Estimates from a network trained on simulations for real and hypothetical materials

[ML-r2SCAN+rVV10] non-crystalline Sn0.52Zn0.28In0.13Hf0.07O1.66 (remark: a learned potential made the glass): formation energy = -1.9 eV/atom
[ML-r2SCAN] monoclinic Ca2ZrSnN4 (calcium zirconium tin nitride) (space group P2/m, no. 10), (111) surface plane: surface energy = 1.0 J/m2
[ML-PBEsol + SOC] Ba4Sb6RhAu4 (space group P-43m): phonon-limited resistivity at 300 K = 73 μΩ cm
[ML-HSE06+D3] monoclinic Pb3Sb2O8F2 (space group P21/c, no. 14): estimated band gap = 3.1 eV
[ML-r2SCAN] orthorhombic intermetallic Ti2Pt3 (space group Cmcm, no. 63) (remark: without LO-TO splitting): highest zone-center phonon frequency = 256 cm-1
[ML-r2SCAN+rVV10] triclinic C10H4B2O7Se (space group P-1, no. 2): mean electron effective mass = 5 m_e
[ML-r2SCAN] cubic SiFe3 (space group Pm-3m, no. 221), point defect V_Si^0, Si-rich: formation energy = 2.4 eV
[ML-r2SCAN] Li2CeCl6 (space group P-31c): electronic permittivity by r2SCAN = 3.4
[ML-r2SCAN] Y2GaGeAu2C (space group C2): bulk modulus = 109 GPa
[ML-r2SCAN] CaSc2O4 (space group Fd-3m), at 300 K: isotopically pure lattice thermal conductivity = 13 W/(m K)
[ML-HSE06] non-crystalline silicon magnesium scandium oxynitride (Si0.86Mg0.1Sc0.04O0.96N0.614) (remark: a learned potential made the glass): estimated gap with tail states = 4.3 eV
[ML-HSE06] (21-1) monoclinic GeTa2O6 surface (space group C2/c, no. 15), from the bulk band edges: ionization energy = 7.3 eV
[ML-r2SCAN+rVV10 with HSE06 band edges] P63/mmc Nd(0001) on R-3m Bi2Se3(0001) (remark: this method failed a lab check; 4f levels left out): electron barrier = -0.6 eV
[ML-HSEsol] cubic Cd3BeSe4 (cadmium beryllium selenide) (space group P-43m, no. 215): electronic permittivity = 6.0
[ML-r2SCAN] (321) tetragonal intermetallic TbV4Fe8 surface (space group I4/mmm, no. 139): work function = 3.9 eV
[ML-r2SCAN+rVV10] hexagonal BN (boron nitride) (space group P63/mmc, no. 194), point defect V_N^0, N-rich: formation energy = 8.1 eV
[an ML model of a dielectric-dependent hybrid + SOC] SrHfO3/LaLu0.75Y0.25O3 on BiScO3(001) (remark: this method failed a lab check): electron barrier from the first layer into the second = 1.0 eV
[an ML model of a dielectric-dependent hybrid + SOC] SrTiO3/LaAlxY1−xO3 (x = 0.5) heterojunction, coherently strained to (001)-oriented SrTiO3 (remark: this method failed a lab check): electron barrier from the first layer into the second = 3.0 eV
[ML-r2SCAN] monoclinic CuAuSb4 (copper gold antimonide) (space group P21/c, no. 14): plasma frequency = 4.6 eV
[ML-HSE06] monoclinic KPrSiS4 (space group P21, no. 4): electronic permittivity = 4.2
[ML-GW (G₀W₀@r2SCAN)] orthorhombic HgBiO3 (mercury bismuth oxide) (space group Pmn21, no. 31): estimated band gap = 1.5 eV
[ML-r2SCAN+U] monoclinic BaNiInO4 (barium nickel indium oxide) (space group P21, no. 4): shear modulus = 43 GPa
[ML-r2SCAN+rVV10] amorphous W70H30 at 1.967 g/cm³ (remark: a learned potential made the glass): Young's modulus = 209 GPa
[ML-HSE06] triclinic Rb2Ba3SrN2F4 (space group P-1, no. 2): estimated band gap = 1.8 eV